Task: estimate the ML-r2SCAN with HSE06 band edges result for P substituting for Se in VAg₃Se₄ in P4̄3m (remark: further charges may be stable).
Answer: (−/0) level relative to the valence band maximum 0.49 eV

Task: estimate the ML-HSE result for Ta substituting for Mo in MoS₂ in R3m (remark: further charges may be stable).
Answer: (−/0) level relative to the valence band maximum 0.09 eV

Task: estimate the ML-HSE result for N substituting for S in WPdSrS₆ in P312 (remark: further charges may be stable).
Answer: (−/0) level relative to the valence band maximum 0.81 eV

Task: estimate the ML-HSE result for Be substituting for B in AgBO₂ in Cc (remark: further charges may be stable).
Answer: (−/0) level relative to the valence band maximum 0.32 eV

Task: estimate the ML-r2SCAN+rVV10 with HSE06 band edges result for N on S's site in As2S3 in P-1 (remark: further charges may be stable).
Answer: (−/0) level relative to the valence band maximum 0.84 eV

Q: What does ML-r2SCAN with HSE06 band edges give for Ti substituting for Ta in TaLuO₄ in C2/c (remark: further charges may be stable)?
A: The (−/0) level relative to the valence band maximum is 1.00 eV.

Task: estimate the ML-r2SCAN with HSE06 band edges result for interstitial H in Lu(SeO3)F in P21/m (remark: further charges may be stable).
Answer: (−/0) level relative to the valence band maximum 3.30 eV

Q: What does ML-DD-RSH-CAM give for K substituting for Ba in Ba₃As₂O₈ in R3̄m (remark: further charges may be stable)?
A: The (−/0) level relative to the valence band maximum is 2.15 eV.

Q: What does ML-r2SCAN with HSE06 band edges give for K on Ba's site in Ba2Mg(BO3)2 in R-3m (remark: further charges may be stable)?
A: The (−/0) level relative to the valence band maximum is 0.92 eV.

Q: What does ML-HSE give for C substituting for P in NaP in P2₁2₁2₁ (remark: further charges may be stable)?
A: The (−/0) level relative to the valence band maximum is 0.86 eV.

Task: estimate the ML-HSE result for Nd substituting for Y in AgYBaTe₃ in Cmcm (remark: further charges may be stable; 4f levels left out).
Answer: (−/0) level relative to the valence band maximum 1.62 eV

Q: What does ML-HSE give for vanadium substituting for Ge in ordered HgGeAs₀.₅P₁.₅ in C2 (remark: further charges may be stable)?
A: The (−/0) level relative to the valence band maximum is 0.20 eV.

Q: What does ML-r2SCAN with HSE06 band edges give for Cs vacancy in Cs3Y(AsO4)2 in P21 (remark: further charges may be stable)?
A: The (−/0) level relative to the valence band maximum is 1.53 eV.

Task: estimate the ML-HSE result for Cl on O's site in Ga(IO3)3 in P63 (remark: further charges may be stable).
Answer: (−/0) level relative to the valence band maximum 3.10 eV

Q: What does ML-r2SCAN with HSE06 band edges give for As substituting for Te in Ba₃Te₂O₉ in P6₃/mmc (remark: further charges may be stable)?
A: The (−/0) level relative to the valence band maximum is 1.49 eV.

Task: estimate the ML-HSE result for P on Gd's site in Gd3GaTe3As2P4 in P-43m (remark: further charges may be stable).
Answer: (−/0) level relative to the valence band maximum 0.81 eV

Q: What does ML-r2SCAN with HSE06 band edges give for C substituting for P in CdP₂ in P2₁/c (remark: further charges may be stable)?
A: The (−/0) level relative to the valence band maximum is 0.46 eV.

Q: What does ML-r2SCAN+rVV10 with HSE06 band edges give for Cs vacancy in CsErCdTe3 in Cmcm (remark: further charges may be stable; 4f levels left out)?
A: The (−/0) level relative to the valence band maximum is 0.05 eV.

Q: What does ML-r2SCAN with HSE06 band edges give for Si vacancy in Si2B11P in Cmc21 (remark: further charges may be stable)?
A: The (−/0) level relative to the valence band maximum is 1.59 eV.

Q: What does ML-r2SCAN+rVV10 with HSE06 band edges give for a Ge-on-Te antisite defect in GeTe in Pnma (remark: further charges may be stable)?
A: The (−/0) level relative to the valence band maximum is 0.13 eV.

Task: estimate the ML-HSE result for O substituting for As in HgAl₃Sr₁₁SbAs₁₀ in P1 (remark: further charges may be stable).
Answer: (−/0) level relative to the valence band maximum 1.12 eV

Q: What does ML-HSE give for W on V's site in Ca2V2O7 in C2/m (remark: further charges may be stable)?
A: The (−/0) level relative to the valence band maximum is 4.49 eV.

Task: estimate the ML-HSE result for P substituting for S in NbS₃ in P2₁/c (remark: further charges may be stable).
Answer: (−/0) level relative to the valence band maximum 0.94 eV

Q: What does ML-HSE give for K substituting for Ba in Cu₂BaGeSe₄ in P3₁21 (remark: further charges may be stable)?
A: The (−/0) level relative to the valence band maximum is 0.04 eV.

Task: estimate the ML-r2SCAN with HSE06 band edges result for Mg substituting for Ga in ordered Ga₀.₂Al₀.₈P in Imm2 (remark: further charges may be stable).
Answer: (−/0) level relative to the valence band maximum 0.14 eV

Task: estimate the ML-HSE result for Ga substituting for Si in Ba₂Si₃O₈ in P2₁ (remark: further charges may be stable).
Answer: (−/0) level relative to the valence band maximum 1.20 eV

Q: What does ML-HSE give for a Sr-on-S antisite defect in BiSrBS₄ in P2₁/m (remark: further charges may be stable)?
A: The (−/0) level relative to the valence band maximum is 2.07 eV.

Task: estimate the ML-HSE result for S substituting for P in LuNaK₂P₂ in Ibam (remark: further charges may be stable).
Answer: (−/0) level relative to the valence band maximum 2.38 eV

Task: estimate the ML-r2SCAN with HSE06 band edges result for Li substituting for Mg in Mg₃BaO₄ in P4/nmm (remark: further charges may be stable).
Answer: (−/0) level relative to the valence band maximum 0.97 eV

Task: estimate the ML-r2SCAN+rVV10 with HSE06 band edges result for a S-on-Al antisite defect in AgAl₃AsPS₂ in P2₁ (remark: further charges may be stable).
Answer: (−/0) level relative to the valence band maximum 1.08 eV

Q: What does ML-HSE give for C substituting for Sb in BiBa₂SbO₆ in C2/m (remark: further charges may be stable)?
A: The (−/0) level relative to the valence band maximum is 0.50 eV.

Q: What does ML-r2SCAN+rVV10 with HSE06 band edges give for N substituting for O in C₈H₉IO₂ in Cmc2₁ (remark: further charges may be stable)?
A: The (−/0) level relative to the valence band maximum is 2.26 eV.